## calcium tungsten oxide Ca3WO6 (space group #148), point defect H_{i}
ML-r2SCAN with HSE06 band edges results
remark: further charges may be stable
trap level E_t − E_v (1+/0): 3.74 eV

## zinc hafnium nitride ZnHfN2 (space group #194), point defect V_{N}
ML-HSE06 hybrid DFT results
remark: further charges may be stable
trap level E_t − E_v (1+/0): 2.57 eV

## magnesium titanium oxide MgTi2O5 (space group #63), point defect Cr_{Ti}
ML-HSE06 hybrid DFT results
remark: further charges may be stable
trap level E_t − E_v (1+/0): 1.48 eV

## actinium thallium sulfide AcTlS2 (space group #62), point defect Ac_{Tl}
ML-r2SCAN+rVV10 with HSE06 band edges results
remark: further charges may be stable
trap level E_t − E_v (1+/0): 2.15 eV